Estimated by a model fitted to DFT

Crystal	Symmetry	Case	Method	Result
Si	-	O_Si–Pt_Si pair	surrogate HSE06	E_bind ((O_Si-Pt_Si) (q = +1) formed from O_Si (q = +1) + Pt_Si (q = 0), positive means attraction) 1.78 eV
polar orthorhombic HfO2	No. 29	Ag_Hf–Sr_Hf pair	estimated HSE06	E_bind (Fermi level at the host's own trapped hole's level, positive means attraction) 0.04 eV
monoclinic GaInO4Zn	No. 10	Ca_Ga–Hf_In pair, ordered arrangement of the alloy atoms	surrogate HSE06	E_bind (neutral defects, positive means attraction) 2.91 eV
4H-SiC	P63mc	B on C's site next to F on C's site	estimated HSE06	E_bind (EF at the CBM, positive means attraction) 0.6 eV
zinc-blende GaAs	F-43m	Br on As's site next to interstitial H	surrogate HSE06	E_bind ((Br_As-H_i) (q = +1) formed from Br_As (q = +2) + H_i (q = -1), positive means attraction) 1.36 eV
GaN	-	Nb_Ga–V_Ga pair	surrogate HSE06	E_bind ((Nb_Ga-V_Ga) (q = 0) formed from Nb_Ga (q = +2) + V_Ga (q = -2), positive means attraction) 2.82 eV
molybdenite (MoS2)	No. 194	W_Mo–Y_Mo pair	surrogate HSE06	E_bind ((W_Mo-Y_Mo) (q = -1) formed from W_Mo (q = 0) + Y_Mo (q = -1), positive means attraction) -0.04 eV
Cu2O	Pn-3m	Li on Cu's site next to interstitial N	estimated HSE06	E_bind ((Li_Cu-N_i) (q = +1) formed from Li_Cu (q = 0) + N_i (q = +1), positive means attraction) 0.66 eV